Machine-learning estimates, not calculations

bixbyite In2O3 [Ia-3], B on In's site next to Se on O's site by ML-predicted HSE06 hybrid DFT → pairing energy for B_In^× + Se_O^× → (B_In–Se_O)^× (energy released on pairing) 1.11 eV
HfZrO4 [Pc], Re migration by the interstitial mechanism, ordered ferroelectric, charge +1 by ML-predicted r2SCAN meta-GGA → migration barrier 2.34 eV
InGaZnO4 [P2/m], Ba on Ga's site next to a vacancy of Ga, an ordered alloy by surrogate HSE06 hybrid DFT → pairing energy for E_F at the CBM (energy released on pairing) -0.32 eV
hexagonal BN, niobium substitutional on boron paired with a selenium substitutional on nitrogen (NbB–SeN) by estimated HSE06 hybrid DFT → pairing energy for neutral pair from neutral constituents (energy released on pairing) 2.36 eV